Output of a DFT surrogate for known or invented materials

1. amorphous Al37Zr31Si20Li12 oxide: ML-r2SCAN meta-GGA (remark: a learned potential made the glass) ε(0) 11.2